## GaRuVNb (F-43m)
ML-DFT (r2SCAN) results
ΔH<sub>f</sub>: -0.43 eV/atom

## PdCo<sub>2</sub>Ca<sub>2</sub>Na<sub>2</sub>O<sub>8</sub> (P4/mmm)
ML-r2SCAN+U results
ΔH<sub>f</sub>: -1.76 eV/atom